* Na6Zr14N21 (P-3): ML-r2SCAN G-modulus 76 GPa
* MgMnB4 (P6/mmm): ML-r2SCAN G-modulus 148 GPa
* Y12Th2B11C15 (P1): ML-r2SCAN G-modulus 78 GPa
* Cu3(SeO3)2Cl2 (P-1): ML-r2SCAN G-modulus 16.8 GPa